Machine-learning estimates, not calculations

| compound | method | remark | W_sep [J/m^2] |
|---|---|---|---|
| InSiTe3 (0001) on an AgScSe2 (0001) substrate | ML-r2SCAN+rVV10 | - | 0.7 |
| SnO2 (101) on an InGaO3 (0001) substrate | ML-r2SCAN+rVV10 | - | 1.9 |
| Al (110) on a Te (10-10) substrate | ML-r2SCAN+rVV10 | this method failed a lab check: work of separation | 0.9 |
| WC (10-10) on a LaNi2 (100) substrate | ML-r2SCAN+rVV10 | - | 3.9 |
| P-6m2 GaSe(0001) on P-62m CaAgAs(10-10) | ML-r2SCAN+rVV10 | - | 0.4 |
| NbC (100) on a Mo5Ge3 (100) substrate | ML-r2SCAN+rVV10 | - | 1.8 |
| Pbam Ru5Si3(110) on I41/amd Mg2NF(101) | ML-r2SCAN+rVV10 | this method failed a lab check: work of separation | 1.6 |
| Bi2Te2Se (0001) on a trigonal La2O3 (0001) substrate | ML-r2SCAN+rVV10 | - | 0.3 |